Rough figures, taken from calculations and perturbed at random

| Formula | Case | Theory | Pair binding energy for S_O^4+ + Sr_Hf^2- ⇌ (S_O-Sr_Hf)^2+ (isolated defects minus complex) [eV] |
|---|---|---|---|
| monoclinic hafnia | defect pair of substitutional S on the O site and substitutional Sr on the Hf site (S_O–Sr_Hf) | approximate DFT-HSE06 | 2.73 |